{"compound": "C14H12MnNO3", "space_group": "No. 2", "method": "ML-r²SCAN+rVV10", "average electron effective mass [m_e]": 10.3}
{"compound": "Y3LuNi2Sn6Te8", "space_group": "P3m1", "method": "ML-DFT-r2SCAN", "resistivity ρ at 300 K [μΩ-cm]": 79}
{"compound": "C3F4", "space_group": "No. 60", "method": "ML-r²SCAN+rVV10", "hole effective mass [m_e]": 5.4}
{"compound": "amorphous Eu52As48 oxide", "method": "ML-DFT-r2SCAN", "remark": "a learned potential made the glass", "predicted Eg including tail states [eV]": 3.07}
{"compound": "Cs2Mn3Cl8", "space_group": "No. 12", "method": "ML-r²SCAN+U+rVV10", "hole effective mass [m_e]": 12.2}
{"compound": "Na2BaSr2Si2", "space_group": "No. 166", "method": "ML-DFT-r2SCAN", "hole effective mass [m_e]": 0.96}
{"compound": "diamond-type C(111)/CuPd(110) interface", "method": "ML-r²SCAN+rVV10", "remark": "this method failed a lab check", "ideal work of separation [J m-2]": 1.79}
{"compound": "CsKMgH4", "space_group": "Cmcm", "method": "ML-DFT-HSE06", "high-frequency dielectric constant": 3.05}